# Values estimated by a neural network for real and hypothetical materials

Calculations on LiAgSiF6 [P-1] with ML-r²SCAN+rVV10 yield a conduction-band effective mass of 0.67 m_0.